Values estimated by a neural network for possibly hypothetical materials

According to ML-r2SCAN+rVV10, P213 RhSi(110) on Pm-3m BaSnO3(110) (remark: this method failed a lab check) has a work of separation of 2.08 J/m². At the ML-r2SCAN+rVV10 level, Ti$_{3}$Ge(100) on a ScAl$_{3}$N$_{4}$(010) [wurtzite (11-20)] substrate (remark: this method failed a lab check) shows a work of separation of 2.62 J/m².